{"compound": "Ti12NiN11", "space_group": "Pmm2", "method": "ML-r2SCAN", "intrinsic resistivity at 300 K [micro-ohm cm]": 53}
{"compound": "O5 Sn1 Zr2(1 0 0) slab", "space_group": "#4", "method": "ML-r2SCAN", "surface formation energy [J m-2]": 0.40}
{"compound": "F12 Ni1 V2", "space_group": "#4", "method": "ML-r2SCAN", "heat of formation [eV/atom]": -2.80}
{"compound": "Mg1 Sn2 Y1", "space_group": "#12", "method": "ML-r2SCAN", "shear modulus [GPa]": 27.6}
{"compound": "ZrGa–indium phosphide (100) interface", "method": "ML-r2SCAN with HSE06 band edges", "remark": "this method failed a lab check", "ΦBn [eV]": 0.30}
{"compound": "hexagonal SrAg₅(10-10)/rhombohedral KLaO₂(10-14), lattice match 3", "method": "ML-r2SCAN+rVV10", "remark": "this method failed a lab check", "interface separation energy [J m-2]": 0.78}
{"compound": "As6 Hf1 Tc3", "space_group": "#193", "method": "ML-r2SCAN", "bulk modulus K [GPa]": 147}
{"compound": "Be15GeB2C6", "space_group": "P-4m2", "system": "Be on Ge's site", "method": "an ML model of the study of a defect (r2SCAN, against HSE06's band edges)", "remark": "further charges may be stable", "defect formation energy at mid-gap under the most favorable growth conditions [eV]": -0.15}
{"compound": "Pd in an hcp Co matrix (T = 650 K)", "method": "ML-r2SCAN", "ΔG_seg (bulk → GB) [eV]": -0.26}
{"compound": "Hf3Pd4", "space_group": "Immm", "method": "ML-PBEsol", "bulk modulus K [GPa]": 172}
{"compound": "amorphous tin silicon indium gallium oxide (Sn₀.₃₆Si₀.₃₃In₀.₂₂Ga₀.₀₉O₁.₈₄₅)", "method": "ML-r2SCAN+rVV10", "remark": "a learned potential made the glass", "formation energy [eV/atom]": -2.16}
{"compound": "CoTaO4", "space_group": "P1", "system": "(010) surface", "method": "an ML model of the study of adsorption in HSE06 (starting from r2SCAN's structures)", "adsorption energy E_ads of H₂O calculated with the HSE06 hybrid functional [eV]": -1.23}